Surrogate-model predictions

crystal  method  remark  work of separation [J/m²]
Fm-3m Al(111) on I4/mmm NbGa3(101)  ML-predicted r²SCAN+rVV10  -  2.51
AuZn(111)/TaNi2(110) stack  ML-predicted r²SCAN+rVV10  -  3.32
Bi2Ir2O7(111)/hexagonal Si3N4(0001) stack  ML-predicted r²SCAN+rVV10  this method failed a lab check: work of separation  3.39
P63/mcm Zr5Al3C(10-10) on Pnma SrSnO3(001)  ML-predicted r²SCAN+rVV10  this method failed a lab check: work of separation  3.47
Im-3m Mo(110) on Imma BaAg2(112)  ML-predicted r²SCAN+rVV10  -  2.26
Fd-3m YIr2(100) on P63/mmc Mg(0001)  ML-predicted r²SCAN+rVV10  -  2.81
BaTe(100)/Ge(100) stack  ML-predicted r²SCAN+rVV10  -  0.6
CoAl(110)/ThNi2(10-11) stack  ML-predicted r²SCAN+rVV10  -  3.24
Fm-3m Pd(110) on P4/nmm ZrSiS(001)  ML-predicted r²SCAN+rVV10  -  1.94
NiGe(001)/Ni2Si(100) stack  ML-predicted r²SCAN+rVV10  -  2.94
Im-3m Mo(110) on Pm-3m SrTl(100)  ML-predicted r²SCAN+rVV10  -  2.51
NbPd3(001)/PbS(100) stack  ML-predicted r²SCAN+rVV10  this method failed a lab check: work of separation  2.04
Cmcm HfSi2(010) on Fd-3m La2Sn2O7(100)  ML-predicted r²SCAN+rVV10  this method failed a lab check: work of separation  2.88
Ni2B(110)/Ag2BaSnSe4(010) stack  ML-predicted r²SCAN+rVV10  this method failed a lab check: work of separation  2.05
ScRh3(110)/ZnSe(110) stack  ML-predicted r²SCAN+rVV10  this method failed a lab check: work of separation  2.26
ScNiSb(110)/GaP(110) stack  ML-predicted r²SCAN+rVV10  -  1.5
Pm-3m YMg(110) on Fd-3m Ag2MoO4(110)  ML-predicted r²SCAN+rVV10  this method failed a lab check: work of separation  3.81
Fe(110) on SiO2(100) (rutile structure)  ML-predicted r²SCAN+rVV10  this method failed a lab check: a work of adhesion's change between two substrates  0.87
La(001) on WSi2(001) (molybdenum disilicide structure)  ML-predicted r²SCAN+rVV10  this method has passed no lab check, and failed one on pairs that react  3.28
TaB2(10-11)/RbSmSe2(0001) stack  ML-predicted r²SCAN+rVV10  this method failed a lab check: work of separation  0.34
Ti2AlN(0001)/ZnSiAs2(110) stack  ML-predicted r²SCAN+rVV10  this method failed a lab check: work of separation  3.15
LiPb(10-11)/KBrO3(11-20) stack  ML-predicted r²SCAN+rVV10  this method failed a lab check: work of separation  1.01
Ti5Si3(0001)/Cu2GeTe3(101) stack  ML-predicted r²SCAN+rVV10  -  3.16
Ni2Ge(101)/ThCl4(101) stack  ML-predicted r²SCAN+rVV10  this method failed a lab check: work of separation  0.37
Pm-3m FeNi3(100) on Fm-3m NaI(100)  ML-predicted r²SCAN+rVV10  this method failed a lab check: work of separation  0.66
Co2MnGa(110)/Ti8Se3(001) stack  ML-predicted r²SCAN+rVV10  -  3.32
R-3m RbLaO2(10-14) on I-4 Cu2ZnSnS4(001)  ML-predicted r²SCAN+rVV10  -  1.15
Pm-3m NiAl(111) on R-3m NaLuS2(0001)  ML-predicted r²SCAN+rVV10  this method failed a lab check: work of separation  1.17
Ru(0001)/AuZn(111) stack  ML-predicted r²SCAN+rVV10  -  3.39
Sb2Te3(0001)/CaH2(011) stack  ML-predicted r²SCAN+rVV10  -  0.34
MgO(100)/cubic CsPbBr3(100) stack  ML-predicted r²SCAN+rVV10  -  0.4
AlGa3N4(010) [wurtzite (11-20)]/LaNbO4(010) stack  ML-predicted r²SCAN+rVV10  -  1.85